Properties predicted by machine learning (not simulated directly)

[ML-r2SCAN with HSE06's shift] amorphous 83MgO–17BaO (mol%) (remark: a learned potential made the glass; this method failed a lab check): predicted Tauc gap = 4.3 eV
[ML-r2SCAN with HSE06's shift] amorphous Sb9Ga13Te78 (remark: a learned potential made the glass; this method failed a lab check): predicted Tauc gap = 0.6 eV
[ML-r2SCAN with HSE06's shift] amorphous Ga9In7Ge30Te54 (remark: a learned potential made the glass; this method failed a lab check): predicted Tauc gap = 0.5 eV
[ML-r2SCAN with HSE06's shift] amorphous 25.2La2O3–23Sc2O3–45.9ZrO2–5.9WO3 (mol%) (remark: a learned potential made the glass; this method failed a lab check): predicted Tauc gap = 4.8 eV
[ML-r2SCAN with HSE06's shift] amorphous Ge43Sb16Te26Se15 (remark: a learned potential made the glass; this method failed a lab check): predicted Tauc gap = 0.4 eV
[ML-r2SCAN with HSE06's shift] amorphous Hf0.66P0.17Ti0.17O1.341N0.496 (remark: a learned potential made the glass; this method failed a lab check): predicted Tauc gap = 3.5 eV
[ML-r2SCAN with HSE06's shift] amorphous Al0.52Ca0.48O0.578N0.454 (remark: a learned potential made the glass; this method failed a lab check): predicted Tauc gap = 3.6 eV
[ML-r2SCAN with HSE06's shift] amorphous 61.1TiO2–29.9Sc2O3–9Y2O3 (mol%) (remark: a learned potential made the glass; this method failed a lab check): predicted Tauc gap = 4.4 eV